Surrogate-model predictions for possibly hypothetical materials.

1. 1L-Bi2Se3 supported on Cu(110): ML-r2SCAN+rVV10 work of separation without relaxation 1.6 J m⁻²
2. monolayer WSSe (S side down) on VTe2: ML-r2SCAN+rVV10 work of separation without relaxation 0.3 J m⁻²